Approximate values from a learned model (not first-principles results):

formula & symmetry & case & theory & remark & result \\
\hline
amorphous SiO2/HfO2 with a mixed-oxide dipole layer (75% Al, 25% Tc) & - & - & ML-r²SCAN & a learned potential made the glass; this method failed a lab check; the HfO2 is largely crystalline & threshold voltage shift 0.041 V \\
Pb0.5Ba0.5TiO3/KNb0.75Ta0.25O3 heterojunction on a (001) KTaO3 substrate & - & - & an ML model of a dielectric-dependent hybrid + SOC & this method failed a lab check & VBO (Ba0.5Pb0.5TiO3 − KTa0.25Nb0.75O3) 0.78 eV \\
fcc Ag & - & isolated Nb impurity & ML-r²SCAN & - & impurity solution energy relative to its pure element 1.84 eV \\
amorphous As-Ge-S-Si (29 at.% Ge, 24 at.% S and 11 at.% Si, balance As) & - & - & ML-r2SCAN+D3 & a learned potential made the glass & estimated bandgap energy with band tails omitted 1.42 eV \\
BaMoO4 (112)/Ca2Ge (100) stack & - & - & ML-r2SCAN+rVV10 with HSE06 band edges & - & VBO (BaMoO4 − Ca2Ge) -5.31 eV \\
In4GaSi2 (indium gallium silicide) & R-3m & - & ML-r²SCAN & - & B0 50.7 GPa \\
monolayer PbI2 on Ti3C2Cl2 & - & - & ML-r2SCAN+rVV10 with HSE06 band edges & this method failed a lab check & n-type Schottky barrier 0.38 eV \\
film of HfMo2 (111) on ZnCr2O4 (111) & - & - & ML-r2SCAN+rVV10 & this method failed a lab check & interface separation energy 3.84 J m-2 \\
CdSe (cadmium selenide) & P3221 & - & ML-r2SCAN+rVV10 & - & B0 42.5 GPa \\
amorphous Si42Al41Ir17 oxide & - & - & ML-r2SCAN+rVV10 & a learned potential made the glass & mass density ρm 3.51 g/cm3 \\
Fm-3m TaN(100) on I41/a SrZnF4(001) & - & - & ML-r2SCAN+rVV10 & this method failed a lab check & interface separation energy 1.39 J m-2 \\
SiO2 (001) (I-42d) covered by TaMoN (001) & - & - & ML-r2SCAN+rVV10 with HSE06 band edges & this method failed a lab check & n-type Schottky barrier 2.90 eV \\